| compound | space group | method | estimated bandgap energy [eV] |
|---|---|---|---|
| In2TiMg8Ca4 | No. 5 | ML-r2SCAN meta-GGA | 0.0 |
| Cs2BaNb2O7 | C2/m | ML-r2SCANh | 3.2 |